All values below are estimates from a machine-learned model of what the named method would give, not calculations or measurements. Some random noise has been added.

This section concerns the B interstitial at the interface of W (bcc) on Si(111) (remark: an idealized interface), whose interfacial segregation energy in surrogate r2SCAN is about -4.1 eV.
For the dopant segregation energy of the Zn interstitial at the interface of Si(111) with an overlayer of YCu2 (remark: an idealized interface), surrogate r2SCAN yields -2.5 eV.
We consider the PtSn/Si(111) heterointerface hosting one Pt atom in an interstitial position (remark: an idealized interface), for which the surrogate r2SCAN segregation energy (minimum dopant energy over interface sites minus its energy within the semiconductor) is -1.4 eV.
If you need the best-site segregation energy for the B_i defect at the buried interface of EuSi2-covered Si(110) (remark: an idealized interface), surrogate r2SCAN gives -3.7 eV.
When a single Li interstitial at the boundary between Si(111) and a film of Zr5Ge3 (remark: an idealized interface) is treated with surrogate r2SCAN, the segregation energy per atom (most stable interface position minus a position inside the semiconductor) is about -0.6 eV.
What does surrogate r2SCAN give for the dopant segregation energy (best interface site relative to the semiconductor interior, negative if the interface is preferred) of the Ag interstitial at the plane of contact between Cr3Si and Si(001) (remark: an idealized interface)? -1.4 eV.
According to surrogate r2SCAN, the segregation energy (energy change on moving the dopant from inside the semiconductor to its most stable interface site) for the CaGe (CrB type)/Si(001) heterointerface hosting the Mg-on-Si substitution (remark: an idealized interface) equals -1.7 eV.
The surrogate r2SCAN number for the solute segregation energy (energy with the dopant at its preferred interface site less that with it in the semiconductor) of a single H interstitial at the interface of NiSi on Ge(001) (remark: an idealized interface) is about -1.18 eV.
For an interface between Ni3Si and Ge(111) containing one N atom in place of a host Ge atom (remark: an idealized interface), the segregation energy (minimum dopant energy over interface sites minus its energy within the semiconductor) at the surrogate r2SCAN level of theory is -1.2 eV.
When B on a host lattice site in the interfacial region of Mo3Ge/Ge(110) (remark: an idealized interface) is treated with surrogate r2SCAN, the bulk-to-interface segregation energy is -0.36 eV.
For reference, the surrogate r2SCAN segregation energy (dopant energy at the best interface site minus that inside the semiconductor) for one As atom in place of a host Si atom located at the Si(110)/CaSi (CrB type) boundary (remark: an idealized interface) is about -0.94 eV.
